Surrogate-model predictions

When Fm-3m HoTe(100) on Pnma TiSi(001) is calculated with ML-estimated r2SCAN+rVV10, the work of separation (WoS) is 1.44 J/m2.

When the Pm-3m SrHg (110)/Fm-3m Ag (110) interface is calculated with ML-estimated r2SCAN+rVV10, the work of separation (WoS) is 1.79 J/m2.

We ran ML-estimated r2SCAN+rVV10 on P-6m2 ZrTe(10-11) on Pm-3m TiRe(100) and found that its work of separation (WoS) is 3.63 J/m2.

We ran ML-estimated r2SCAN+rVV10 on R-3c Zr3O(10-11) on Fm-3m Ar(100) (remark: this method failed a lab check: work of separation) and found that its work of separation (WoS) is 0.15 J/m2.

We ran ML-estimated r2SCAN+rVV10 on the Fm-3m TaC (100)/Fm-3m CrN (100) interface (remark: this method failed a lab check: work of separation) and found that its work of separation (WoS) is 1.39 J/m2.

When the F-43m NiMnSb (100)/Pnma ZrPtGe (001) interface is calculated with ML-estimated r2SCAN+rVV10, the work of separation (WoS) is 3.41 J/m2.

We ran ML-estimated r2SCAN+rVV10 on the Pm-3m Pd3Sn (100)/Fm-3m ErSb (100) interface and found that its work of separation (WoS) is 2.53 J/m2.

When the Fd-3m Pd13Te3 (100)/Im-3m Na (100) interface is calculated with ML-estimated r2SCAN+rVV10, the work of separation (WoS) is 1.72 J/m2.

When the P6_3/mmc Tl (10-10)/Fm-3m Al (100) interface is calculated with ML-estimated r2SCAN+rVV10, the work of separation (WoS) is 1.12 J/m2.

We ran ML-estimated r2SCAN+rVV10 on the P6/mmm NbAu2 (10-10)/Im-3m Ta (100) interface and found that its work of separation (WoS) is 4.6 J/m2.

We ran ML-estimated r2SCAN+rVV10 on the Fd-3m YNi2 (110)/P3_121 Te (10-10) interface (remark: this method failed a lab check: work of separation) and found that its work of separation (WoS) is 2.89 J/m2.

When CuZn (110) in contact with Ti-ended Mn5Si3-type Ti5Si3 (0001) is calculated with ML-estimated r2SCAN+rVV10 (remark: this method has passed no lab check, and failed one on pairs that react), the interfacial cleavage energy is 3.34 J/m2.

We ran ML-estimated r2SCAN+rVV10 on the Pnma SrNbO3 (010)/P6_3/mmc PtSb (10-11) interface and found that its work of separation (WoS) is 1.69 J/m2.

When Zn(0001) on HfN(110) (rock salt structure) is calculated with ML-estimated r2SCAN+rVV10 (remark: this method has passed no lab check, and failed one on pairs that react), the interfacial cleavage energy is 2.35 J/m2.

When AgMg(110) on TaN(110) (rock salt structure) is calculated with ML-estimated r2SCAN+rVV10 (remark: this method has passed no lab check, and failed one on pairs that react), the interfacial cleavage energy is 2.76 J/m2.

We ran ML-estimated r2SCAN+rVV10 on the Pbcn W2C (111)/Fm-3m Tl2PtCl6 (100) interface (remark: this method failed a lab check: work of separation) and found that its work of separation (WoS) is 1.28 J/m2.

When Cd (0001) in contact with ZrO2-ended cubic perovskite-type BaZrO3 (001) is calculated with ML-estimated r2SCAN+rVV10 (remark: this method failed a lab check: a work of adhesion's change between two substrates), the interfacial cleavage energy is 0.66 J/m2.

We ran ML-estimated r2SCAN+rVV10 on P63/mmc Zn(10-10) on I-42d CuBSe2(101) (remark: this method failed a lab check: work of separation) and found that its work of separation (WoS) is 1.12 J/m2.

When the I4/mmm Mn2Au (110)/Fm-3m Fe3Al (111) interface is calculated with ML-estimated r2SCAN+rVV10, the work of separation (WoS) is 3.21 J/m2.

We ran ML-estimated r2SCAN+rVV10 on the P4_2/mnm CoGa3 (111)/P6_3/mmc Ti2GaN (0001) interface and found that its work of separation (WoS) is 4.01 J/m2.

We ran ML-estimated r2SCAN+rVV10 on the Pmmn Cu3Sn (100)/Pnma GeS (100) interface (remark: this method failed a lab check: work of separation) and found that its work of separation (WoS) is 0.66 J/m2.

We ran ML-estimated r2SCAN+rVV10 on Tl (0001) in contact with orthorhombic perovskite-type LaInO3 (100) (remark: this method failed a lab check: a work of adhesion's change between two substrates) and found that its interfacial cleavage energy is 0.78 J/m2.

When Ce (111) in contact with O-ended delafossite-type PtCoO2 (0001) is calculated with ML-estimated r2SCAN+rVV10 (remark: this method has passed no lab check, and failed one on pairs that react), the interfacial cleavage energy is 5 J/m2.

When the Fm-3m AgCl (100)/Cc Ga2Se3 (010) interface is calculated with ML-estimated r2SCAN+rVV10, the work of separation (WoS) is 0.68 J/m2.